Surrogate-model predictions

Compound	Method	Remark	Result
β-W(100) on cubic LuPd(110)	ML-estimated r2SCAN+rVV10	-	work of separation per unit area 3.79 J m⁻²
A15 Cr$_{3}$Si(100) on trigonal IrGe$_{4}$(10$\bar{1}$1)	ML-estimated r2SCAN+rVV10	-	work of separation per unit area 3.23 J m⁻²
rhombohedral KLaTe$_{2}$(10$\bar{1}$4) on perovskite YScO$_{3}$(001)	ML-estimated r2SCAN+rVV10	-	work of separation per unit area 0.96 J m⁻²
hexagonal MnAs(10$\bar{1}$0) on α2-Ti$_{3}$Al(10$\bar{1}$0)	ML-estimated r2SCAN+rVV10	-	work of separation per unit area 3.04 J m⁻²
tetragonal FeNi(001) on tetragonal ZnGeP$_{2}$(100)	ML-estimated r2SCAN+rVV10	this method failed a lab check: work of separation	work of separation per unit area 2.72 J m⁻²
hexagonal Ti(10$\bar{1}$0) on hexagonal Zr$_{5}$Al$_{3}$C(10$\bar{1}$0)	ML-estimated r2SCAN+rVV10	-	work of separation per unit area 3.81 J m⁻²
Pm-3m ThRh3(100) on Cmc21 Rb2Se3(010)	ML-estimated r2SCAN+rVV10	this method failed a lab check: work of separation	work of separation per unit area 2.1 J m⁻²
cubic In$_{2}$O$_{3}$(110) on cubic HfO$_{2}$(110)	ML-estimated r2SCAN+rVV10	-	work of separation per unit area 2.98 J m⁻²
RuSi(110)/CuZn(110) interface	ML-estimated r2SCAN+rVV10	this method has passed no lab check, and failed one on pairs that react	interface separation energy 3.05 J m⁻²
tetragonal ZrAl$_{3}$(101) on CsCl-type TbZn(100)	ML-estimated r2SCAN+rVV10	-	work of separation per unit area 2.7 J m⁻²
cubic CuBr(110) on tetragonal ZnSnAs$_{2}$(110)	ML-estimated r2SCAN+rVV10	-	work of separation per unit area 0.84 J m⁻²
hexagonal FeSn(10$\bar{1}$0) on cubic BP(110)	ML-estimated r2SCAN+rVV10	this method failed a lab check: work of separation	work of separation per unit area 1.98 J m⁻²
B2 TiTc(110) on cubic LaZn(110)	ML-estimated r2SCAN+rVV10	-	work of separation per unit area 2.96 J m⁻²
Al-terminated Ti$_{2}$AlC(0001)/Au(111) interface	ML-estimated r2SCAN+rVV10	this method has passed no lab check, and failed one on pairs that react	interface separation energy 3.05 J m⁻²
I4/mmm TiGa3(112) on R32 Ni3S2(01-12)	ML-estimated r2SCAN+rVV10	-	work of separation per unit area 2.57 J m⁻²
Immm LiC(011) on P4/nmm Bi2OS2(001)	ML-estimated r2SCAN+rVV10	-	work of separation per unit area 0.35 J m⁻²